Machine-learning estimates, not calculations

estimated r2SCAN+rVV10 run on YGe₃(010) [Cmcm] on Au(111) [Fm3̄m] finished: separation work = 2.7 J/m2
estimated r2SCAN+rVV10 run on Ag₃Sn(100) [Pmmn] on Zr₅Te₄(100) [I4/m] finished: separation work = 1.1 J/m2
estimated r2SCAN+rVV10 run on NaF(100) [Fm3̄m] on MgH₂(101) [P4₂/mnm] finished: separation work = 0.4 J/m2
estimated r2SCAN+rVV10 run on LiOH(001) [P4/nmm] on NaYS₂(101̄4) [R3̄m] finished: separation work = 0.5 J/m2
estimated r2SCAN+rVV10 run on PtTe₂(0001) [P3̄m1] on DyH₂(111) [Fm3̄m] finished: separation work = 1.2 J/m2
estimated r2SCAN+rVV10 run on Mo₂N(100) [I4₁/amd] on TaNi₂(110) [I4/mmm] finished: separation work = 4.2 J/m2
estimated r2SCAN+rVV10 run on C2/m TaTe2(20-1) on Fm-3m CaF2(111) (remark: this method failed a lab check: work of separation) finished: separation work = 0.3 J/m2
estimated r2SCAN+rVV10 run on R32 Ni3Se2(10-11) on P21/c Co2Al9(001) finished: separation work = 2 J/m2
estimated r2SCAN+rVV10 run on YbHg(111) [Pm3̄m] on BaI₂(001) [Pnma] (remark: this method failed a lab check: work of separation) finished: separation work = 0.7 J/m2
estimated r2SCAN+rVV10 run on Pm-3m CuAu3(100) on P-6m2 NbN(10-11) finished: separation work = 3.3 J/m2
estimated r2SCAN+rVV10 run on Ag(100) [Fm3̄m] on InP(100) [F4̄3m] (remark: this method failed a lab check: work of separation) finished: separation work = 1.8 J/m2
estimated r2SCAN+rVV10 run on K(110) on SiC(110) (zinc blende structure) (remark: this method failed its lab check) finished: ideal work of separation (W_sep) = 1 J/m2
estimated r2SCAN+rVV10 run on KInTe₂(100) [I4/mcm] on KSmS₂(0001) [R3̄m] finished: separation work = 0.3 J/m2
estimated r2SCAN+rVV10 run on Ba₃SnO(111) [Pm3̄m] on TiTe₂(0001) [P3̄m1] finished: separation work = 1.3 J/m2
estimated r2SCAN+rVV10 run on Nb₅Se₄(110) [I4/m] on SrO₂(001) [I4/mmm] (remark: this method failed a lab check: work of separation) finished: separation work = 2.2 J/m2
estimated r2SCAN+rVV10 run on Nb₂B₃(111) [Cmcm] on WSi₂(110) [I4/mmm] finished: separation work = 3.6 J/m2
estimated r2SCAN+rVV10 run on Ti₃InN(111) [Pm3̄m] on MgPd(111) [Pm3̄m] finished: separation work = 3.1 J/m2
estimated r2SCAN+rVV10 run on ZrGe(001) [Pnma] on HfO₂(100) [P4₂/nmc] (remark: this method failed a lab check: work of separation) finished: separation work = 1.6 J/m2
estimated r2SCAN+rVV10 run on P63/mmc Sr(10-11) on Im-3m Nb(110) finished: separation work = 1.7 J/m2
estimated r2SCAN+rVV10 run on Ba₂NF(0001) [R3̄m] on RbDyS₂(0001) [R3̄m] finished: separation work = 0.3 J/m2
estimated r2SCAN+rVV10 run on IrO₂(101) [P4₂/mnm] on TlInTe₂(110) [I4/mcm] (remark: this method failed a lab check: work of separation) finished: separation work = 1.3 J/m2
estimated r2SCAN+rVV10 run on Fm-3m Pt(111) on P63/mmc MoTe2(0001) (remark: this method failed a lab check: work of separation) finished: separation work = 1.3 J/m2
estimated r2SCAN+rVV10 run on P63/mcm Zr5Ge3(0001) on Pm-3m RuAl(111) finished: separation work = 4.7 J/m2
estimated r2SCAN+rVV10 run on Hf₃Si₂(100) [P4/mbm] on Os(101̄1) [P6₃/mmc] finished: separation work = 5.2 J/m2